Machine-learning estimates, not calculations

ML-estimated r2SCAN+rVV10 gives P63/mmc Ti2AlN(0001) on Pnma Ni3B(010) a W_sep of 5.8 J/m². ML-estimated r2SCAN+rVV10 gives VH2(111) [Fm-3m] grown on TaS2(0001) [P6_3/mmc] a W_sep of 1.1 J/m². ML-estimated r2SCAN+rVV10 gives P63/mmc Ti2AlC(0001) on C2/m ZnV2O6(001) (remark: this method failed a lab check: work of separation) a W_sep of 3.9 J/m². ML-estimated r2SCAN+rVV10 gives ThRh3(100) [Pm-3m] grown on ZnSe(110) [F-43m] (remark: this method failed a lab check: work of separation) a W_sep of 2.4 J/m².